ML estimates (not simulated directly)

[ML-r2SCAN+rVV10 with HSE06 band edges] P41212 Ti5Si4(001) on Fm-3m SnF3(100) (remark: this method failed a lab check): n-type Schottky barrier = 0.90 eV
[ML-r2SCAN+rVV10] C₁₂H₁₆O₃S [No. 4]: mh = 10.3 m_e
[ML-r2SCAN+rVV10 with HSE06 band edges] Cd(0001) on LiYF4(101) (scheelite structure): n-type Schottky barrier = 3.69 eV
[ML-r2SCAN with HSE06's shift] non-crystalline gallium-arsenic-sulfur (59 at.% Ga, 19 at.% As and 22 at.% S) (remark: a learned potential made the glass; this method failed a lab check): predicted band gap energy by the Tauc method = 1.04 eV
[ML-r2SCAN meta-GGA] PdPt₂In₄ [No. 166]: predicted band gap Eg = 0.00 eV
[ML-r2SCAN+rVV10] Ba₂BiGeS₅ [No. 36]: formation energy from the elements = -1.36 eV/atom
[ML-r2SCAN+rVV10] K2SbCl [R-3m]: mh = 1.46 m_e
[ML-r2SCAN+rVV10] bismuth fluoride (BiF₃) [No. 148]: electron effective mass = 1.85 m_e
[ML-r2SCAN+U] Li₄MnV₃(PO₄)₄ [No. 6]: mh = 14.2 m_e
[ML-DD-RSH-CAM] Ag₂HgGeS₄ [No. 7], Ga incorporated on the Hg sublattice (Ga_Hg) (remark: further charges may be stable): (+/0) thermodynamic transition level above the valence band edge = 1.96 eV
[ML-r2SCAN+rVV10] C18H8Ga2Nb4O4 [P-1]: predicted band gap Eg = 0.83 eV
[ML-r2SCAN meta-GGA] Sc3S4 [C2/m], (31-1) surface: Ead of O using r²SCAN = -0.38 eV
[ML-r2SCAN+rVV10] Ca₇Ni₉Te₆Pt [No. 69]: plasma frequency ωp = 2.10 eV
[ML-r2SCAN+rVV10] GePo [No. 216]: κL (avg., isotopically pure, 300 K, r2SCAN-BTE) = 4.4 W m⁻¹ K⁻¹
[ML-r2SCAN+rVV10] K2NiRh2Se6 [C2/m]: electron effective mass = 0.91 m_e
[ML-DFT (PBEsol)] HfZrCoPdRh2 [P21]: predicted band gap Eg = 0.00 eV
[ML-r2SCAN meta-GGA] K₂Se₂O₇ (0 0 1) [No. 2]: ionization potential (IP) = 7.40 eV
[ML-HSE06 hybrid DFT] TiV3O9 [Cc]: predicted band gap Eg = 1.38 eV
[ML-HSEsol] Ag₈Cd₃Zn₁₂Ga₈BaS₃₂ [No. 1]: predicted band gap Eg = 2.60 eV
[ML-r2SCAN+rVV10 with HSE06 band edges] ML BiOI/IrO₂(110) interface (remark: this method failed a lab check): n-type Schottky barrier = 0.02 eV
[ML-r2SCAN meta-GGA] amorphous hafnium-cobalt-nickel-boron (61 at.% Hf, 12 at.% Co, 10 at.% Ni and 17 at.% B) (remark: a learned potential made the glass; the modulus is about 15% above a fully relaxed glass's): elastic modulus (E) = 113 GPa
[ML-HSE06 hybrid DFT] K₂AgAl₃F₁₂ [No. 166]: predicted band gap Eg = 5.70 eV
[ML-r2SCAN+rVV10] TiO₂(112) [I4₁/amd] deposited on tetragonal BaSe₃(001) (remark: this method failed a lab check): ideal work of separation = 0.46 J/m²
[ML-r2SCAN meta-GGA] Ba₂WO₅ [No. 99]: r2SCAN-calculated ε_inf = 3.65
[ML-r2SCAN meta-GGA] ZrV₂Ga₄ [No. 139]: plasma frequency ωp = 1.82 eV
[ML-r2SCAN+rVV10] SBr₃F [No. 61]: electron effective mass = 1.90 m_e
[ML-r2SCAN meta-GGA] Sr₂TaTi₃In [No. 194]: predicted band gap Eg = 0.00 eV
[ML-r2SCAN meta-GGA] Ca4Ti6O12(O2) [R3], (01-12) surface: surface energy per unit area = 1.15 J/m²
[ML-r2SCAN+rVV10] CrB-type NiB(111) deposited on tetragonal Ba₂CaWO₆(101) (remark: this method failed a lab check): ideal work of separation = 1.06 J/m²
[ML-r2SCAN+rVV10 with HSE06 band edges] Pnma Sr3SiO(100) on F-43m LiZnP(110): hole barrier from Sr₃SiO into LiZnP = 0.89 eV
[ML-r2SCAN meta-GGA] Mg2ZrTi3N2 [Immm]: average linear thermal expansivity at room temperature = 8.3 ×10⁻⁶ K⁻¹
[ML-HSE06+SOC] InGaAs (In content 43.75%)/In₀.₃₁₂₅Ga₀.₆₈₇₅As₀.₃₁₂₅P₀.₆₈₇₅ heterojunction, pseudomorphic on In₀.₅Al₀.₅As(001) (remark: this method failed a lab check): electron barrier from In₀.₄₃₇₅Ga₀.₅₆₂₅As into In₀.₃₁₂₅Ga₀.₆₈₇₅As₀.₃₁₂₅P₀.₆₈₇₅ = 0.39 eV